Estimated by a model fitted to DFT

ZnTe in F-43m, K atom at an interstitial site paired with an extra, interstitial Li atom
functional: estimated HSE06
remark: shallow levels aren't counted
transition level above valence band (+2/0): 2.19 eV

rock-salt MgO, C interstitial and an empty O lattice site on neighbouring sites
functional: surrogate HSE06
remark: shallow levels aren't counted
energy of the +2/+1 transition above the valence band top: 2.92 eV

bixbyite Y2O3, C_Y-Ca_Y complex
functional: ML-predicted HSE06
remark: shallow levels aren't counted
0/-2 level, VBM-referenced: 4.33 eV

α-quartz SiO2, complex of a Ga_Si substitution and lutetium replacing a silicon atom
functional: estimated HSE06
remark: shallow levels aren't counted
transition level above valence band (+1/0): 0.76 eV

silicon, Pd on the Si site next to the Si vacancy
functional: estimated HSE06
remark: shallow levels aren't counted
thermodynamic -1/-2 level above the valence band: 0.82 eV

diamond-cubic Ge, N_i-Na_i pair
functional: ML-predicted HSE06
remark: shallow levels aren't counted
position of the +1/0 level above the VBM: 0.14 eV

quartz-type GeO2, Be on Ge's site next to Cd on Ge's site
functional: ML-HSE06
remark: shallow levels aren't counted
ε(+2/+1) − E_V: 0.09 eV

monoclinic ZrO2, Hf on Zr's site next to interstitial Cu
functional: surrogate HSE06
remark: shallow levels aren't counted
transition level above valence band (+3/+2): 0.52 eV

wurtzite ZnO, nearest-neighbour pair of a single F interstitial and Se at a site normally held by O
functional: ML-HSE06
remark: shallow levels aren't counted
transition level above valence band (+1/-1): 1.15 eV

CuAu-type InGaAs2, interstitial C in the first coordination shell of an interstitial Mn atom, an ordered alloy
functional: ML-predicted HSE06
remark: shallow levels aren't counted
position of the +2/+1 level above the VBM: 0.05 eV

alpha-Al2O3 in R-3c, complex of F at an O site and a Li atom occupying an Al site
functional: ML-predicted HSE06
remark: shallow levels aren't counted
thermodynamic +2/+1 level above the valence band: 0.31 eV

cassiterite (SnO2), B_Sn-Ta_Sn pair
functional: ML-estimated HSE06
remark: shallow levels aren't counted
+1/0 level, VBM-referenced: 0.56 eV

polar orthorhombic HfO2 in Pca21, single Hf interstitial and Ti substituting for Hf side by side
functional: ML-predicted HSE06
remark: shallow levels aren't counted
+1/0 charge-state transition energy above the VBM: 4.57 eV

fluorite CeO2, nearest-neighbour configuration of Cl at an interstitial site and substitutional La on the Ce site
functional: ML-predicted HSE06
remark: shallow levels aren't counted
thermodynamic +2/+1 level above the valence band: 0.63 eV

β-Ga2O3, one Zr atom in place of a host Ga atom directly beside the Cu-on-Ga substitution
functional: ML-estimated HSE06
remark: shallow levels aren't counted
+1/0 level, VBM-referenced: 1.3 eV

CaF2 in Fm-3m, one Li atom in place of a host Ca atom with substitutional Sr on the Ca site as its nearest neighbour
functional: surrogate HSE06
remark: shallow levels aren't counted
transition level above valence band (0/-1): 1.52 eV